# A fitted model's guesses for known or invented materials

Within ML-r²SCAN+rVV10, bilayer Nb2AgTe4 (remark: this method failed a lab check) is found to have an interlayer separation energy of 0.449 J/m2.
Within ML-r²SCAN+rVV10, bilayer TiVSe4 (remark: this method failed a lab check) is found to have an interlayer separation energy of 0.349 J/m2.
Within ML-r²SCAN+rVV10, bilayer CoSe (remark: this method failed a lab check) is found to have an interlayer separation energy of 0.380 J/m2.
Within ML-r²SCAN+rVV10, bilayer Li2SeO3 (remark: this method failed a lab check) is found to have an interlayer separation energy of 0.254 J/m2.
bilayer GeAsSe was studied in ML-r²SCAN+rVV10 (remark: this method failed a lab check), where its interlayer separation energy equals 0.272 J/m2.
Within ML-r²SCAN+rVV10, bilayer CoTe (remark: this method failed a lab check) is found to have an interlayer separation energy of 0.368 J/m2.
bilayer CdC4O2H4Br2 was studied in ML-r²SCAN+rVV10 (remark: this method failed a lab check), where its interlayer separation energy equals 0.246 J/m2.
Within ML-r²SCAN+rVV10, bilayer MgSBr3 (remark: this method failed a lab check) is found to have an interlayer separation energy of 0.185 J/m2.
Within ML-r²SCAN+rVV10, bilayer SeO2 (remark: this method failed a lab check) is found to have an interlayer separation energy of 0.340 J/m2.
bilayer HfTeSe was studied in ML-r²SCAN+rVV10 (remark: this method failed a lab check), where its interlayer separation energy equals 0.287 J/m2.
bilayer Hg3AsSe4I was studied in ML-r²SCAN+rVV10 (remark: this method failed a lab check), where its interlayer separation energy equals 0.314 J/m2.
bilayer Zr5Sb2S4 was studied in ML-r²SCAN+rVV10 (remark: this method failed a lab check), where its interlayer separation energy equals 0.398 J/m2.
bilayer Mg2Al2Te5 was studied in ML-r²SCAN+rVV10 (remark: this method failed a lab check), where its interlayer separation energy equals 0.227 J/m2.
bilayer ZnAl2S4 was studied in ML-r²SCAN+rVV10 (remark: this method failed a lab check), where its interlayer separation energy equals 0.449 J/m2.
bilayer TaO2I2 was studied in ML-r²SCAN+rVV10 (remark: this method failed a lab check), where its interlayer separation energy equals 0.261 J/m2.
bilayer PbI4O12 was studied in ML-r²SCAN+rVV10 (remark: this method failed a lab check), where its interlayer separation energy equals 0.693 J/m2.
bilayer MnSiS3 was studied in ML-r²SCAN+rVV10 (remark: this method failed a lab check), where its interlayer separation energy equals 0.250 J/m2.
Within ML-r²SCAN+rVV10, bilayer GeSb2S6 (remark: this method failed a lab check) is found to have an interlayer separation energy of 0.275 J/m2.
bilayer NbNS was studied in ML-r²SCAN+rVV10 (remark: this method failed a lab check), where its interlayer separation energy equals 0.327 J/m2.
Within ML-r²SCAN+rVV10, bilayer WTeSe4 (remark: this method failed a lab check) is found to have an interlayer separation energy of 0.313 J/m2.
bilayer LuPSe3 was studied in ML-r²SCAN+rVV10 (remark: this method failed a lab check), where its interlayer separation energy equals 0.256 J/m2.
Within ML-r²SCAN+rVV10, bilayer Nb2CuS4 (remark: this method failed a lab check) is found to have an interlayer separation energy of 0.404 J/m2.
bilayer AgCrI4O12 was studied in ML-r²SCAN+rVV10 (remark: this method failed a lab check), where its interlayer separation energy equals 0.755 J/m2.
Within ML-r²SCAN+rVV10, bilayer Nb3VTe6 (remark: this method failed a lab check) is found to have an interlayer separation energy of 0.365 J/m2.
bilayer Zr2SiAsTe2 was studied in ML-r²SCAN+rVV10 (remark: this method failed a lab check), where its interlayer separation energy equals 0.412 J/m2.
bilayer NbOsTe4 was studied in ML-r²SCAN+rVV10 (remark: this method failed a lab check), where its interlayer separation energy equals 0.374 J/m2.
bilayer MgGa2Te4 was studied in ML-r²SCAN+rVV10 (remark: this method failed a lab check), where its interlayer separation energy equals 0.243 J/m2.
bilayer TaOsSe4 was studied in ML-r²SCAN+rVV10 (remark: this method failed a lab check), where its interlayer separation energy equals 0.356 J/m2.
bilayer SnSc2Se4 was studied in ML-r²SCAN+rVV10 (remark: this method failed a lab check), where its interlayer separation energy equals 0.320 J/m2.
Within ML-r²SCAN+rVV10, bilayer Ti2PdSe6 (remark: this method failed a lab check) is found to have an interlayer separation energy of 0.345 J/m2.
bilayer PbSe2Te4 was studied in ML-r²SCAN+rVV10 (remark: this method failed a lab check), where its interlayer separation energy equals 0.357 J/m2.
Within ML-r²SCAN+rVV10, bilayer FeSn2Sb2S2 (remark: this method failed a lab check) is found to have an interlayer separation energy of 0.395 J/m2.